Machine-learning estimates, not calculations

## cubic diamond (C), vacancy–Cu complex (V(C)–Cu(i))
surrogate HSE results
binding energy (positive if they attract) (Fermi level at the valence band's top): 3.28 eV

## monoclinic HfO2 [#14], N–Na complex (NO–NaHf)
ML-predicted HSE results
binding energy (positive if they attract) (between neutral defects): 3.97 eV

## 4H-SiC [#186], Ge–Co complex (Ge(Si)–Co(i))
estimated HSE results
binding energy (positive if they attract) (Ge_Si(0) + Co_i(+1) → Ge_Si–Co_i(+1)): -0.02 eV

## h-BN [P63/mmc], vacancy of N next to interstitial K
ML-estimated HSE results
binding energy (positive if they attract) (v_N(+1) + K_i(+1) → v_N–K_i(+2)): -0.33 eV

## fluorite CaF2, Mg–O complex (MgCa–OF)
ML-predicted HSE results
binding energy (positive if they attract) (Fermi level at mid-gap): 0.39 eV

## wurtzite GaN [#186], O–Be complex (O(N)–Be(i))
ML-HSE results
binding energy (positive if they attract) (Fermi level at the valence band's top): -1.23 eV

## zinc-blende GaAs [F-43m], C on As's site next to Li on Ga's site
ML-predicted HSE results
binding energy (positive if they attract) (C_As(-1) + Li_Ga(-1) → C_As–Li_Ga(-2)): -0.14 eV

## diamond cubic Si, Pd–Fe complex (Pd(Si)–Fe(i))
ML-estimated HSE results
binding energy (positive if they attract) (between neutral defects): 0.98 eV

## monoclinic ZrO2 [#14], Sb–F complex (Sb(Zr)–F(i))
ML-estimated HSE results
binding energy (positive if they attract) (Sb_Zr(+1) + F_i(0) → Sb_Zr–F_i(+1)): 0 eV

## beta-Ga2O3 [#12], Si–Be complex (Si(O)–Be(i))
ML-estimated HSE results
binding energy (positive if they attract) (Si_O(+4) + Be_i(+2) → Si_O–Be_i(+6)): -1.86 eV

## alpha-Al2O3 [R-3c], Si on Al's site next to Sn on Al's site
ML-estimated HSE results
binding energy (positive if they attract) (Fermi level at the valence band's top): -0.4 eV

## β-Si3N4 [#176], Y–O complex (Y(Si)–O(i))
ML-predicted HSE results
binding energy (positive if they attract) (Y_Si(0) + O_i(0) → Y_Si–O_i(0)): 1.24 eV

## diamond-cubic Ge [Fd-3m], interstitial Be next to interstitial H
estimated HSE results
binding energy (positive if they attract) (between neutral defects): 1.67 eV

## α-quartz SiO2 [P3221], Ga on Si's site next to interstitial N
surrogate HSE results
binding energy (positive if they attract) (Fermi level at the conduction band's bottom): -1.19 eV

## c-In2O3, Ca–vacancy complex (CaIn–VIn)
ML-estimated HSE results
binding energy (positive if they attract) (Fermi level at the host's own trapped hole's level): 1.15 eV

## wurtzite ZnO [#186], Mg–Re complex (MgZn–ReZn)
estimated HSE results
binding energy (positive if they attract) (Fermi level at mid-gap): 0.02 eV

## 2H-WSe2 [P63/mmc], F on Se's site next to interstitial N
ML-predicted HSE results
binding energy (positive if they attract) (between neutral defects): 1.44 eV

## wurtzite AlN [#186], Mg–O complex (Mg(Al)–O(i))
ML-predicted HSE results
binding energy (positive if they attract) (Mg_Al(-1) + O_i(-2) → Mg_Al–O_i(-3)): -0.73 eV

## rutile GeO2, Ga–Nb complex (GaGe–NbGe)
surrogate HSE results
binding energy (positive if they attract) (between neutral defects): 4.03 eV

## InGaZnO4 [#10], P–Zr complex (PZn–ZrZn), ordered alloy structure
surrogate HSE results
binding energy (positive if they attract) (P_Zn(+1) + Zr_Zn(+2) → P_Zn–Zr_Zn(+3)): -0.21 eV

## cubic BAs [#216], Ca–Te complex (CaB–TeAs)
ML-predicted HSE results
binding energy (positive if they attract) (Ca_B(0) + Te_As(+1) → Ca_B–Te_As(+1)): 0.44 eV

## rhombohedral perovskite LaAlO3, Ba–N complex (BaAl–NO)
ML-estimated HSE results
binding energy (positive if they attract) (Ba_Al(+1) + N_O(+3) → Ba_Al–N_O(+4)): 1.57 eV

## ordered Hf0.5Zr0.5O2 [#7], S–W complex (SO–WHf), ordered alloy structure
surrogate HSE results
binding energy (positive if they attract) (Fermi level at mid-gap): 0.8 eV

## zinc-blende GaP [F-43m], Ca on Ga's site next to interstitial Fe
ML-estimated HSE results
binding energy (positive if they attract) (Ca_Ga(-1) + Fe_i(+1) + h⁺ → Ca_Ga–Fe_i(+1)): 0.62 eV